{"formula": "orthorhombic Ca3VC4", "sg": "Immm", "xc": "ML-r²SCAN", "calculated density [g/cm³]": 2.92}
{"formula": "orthorhombic Ba3Zn3Ag2Sb3Au4", "sg": "Pmmm", "xc": "ML-r²SCAN", "absorptive part of the interband relative permittivity at 0.75 eV": 15.7}
{"formula": "Pnma Mg2SiO4(100) on R-3m CaUO4(01-12)", "xc": "ML-r2SCAN+rVV10", "smallest cross-interface atomic separation [angstrom]": 1.94}
{"formula": "Gd2NBr3", "sg": "Ibam", "xc": "ML-r2SCAN+U", "estimated direct-gap volume deformation potential a_V [eV]": 0.69}
{"formula": "malayaite (CaSnSiO5)", "xc": "ML-r2SCAN shifted to the HSE06 gap", "α at 589 nm (direct transitions only) [per μm]": 0.0}
{"formula": "Ru(0001)/Nb3S4(10-10) interface", "xc": "ML-r2SCAN+rVV10", "smallest cross-interface atomic separation [angstrom]": 2.35}
{"formula": "Hf2NbRu9", "sg": "P4/mmm", "xc": "ML-r²SCAN", "stiffness matrix element C13 [GPa]": 208}
{"formula": "tetragonal Sc6ZnGa", "sg": "P4/mmm", "xc": "ML-r²SCAN", "V/N [Å^3/atom]": 21.4}